Machine-learning estimates, not calculations

formula & method & work of separation W_sep [J/m2] \\
\hline
lanthanum monoselenide (100) [Fm-3m] grown on yttrium diboride (10-11) [P6/mmm] & ML-r2SCAN+rVV10 & 1.3 \\
P63/mmc Dy(10-11) on Pm-3m LuPd(110) & ML-r2SCAN+rVV10 & 2.2 \\
barium stannate (100) [Pm-3m] grown on NaHoS2(10-14) [R-3m] & ML-r2SCAN+rVV10 & 1.8 \\
titanium ditelluride (0001) [P-3m1] grown on V2GaC(0001) [P63/mmc] & ML-r2SCAN+rVV10 & 2.1 \\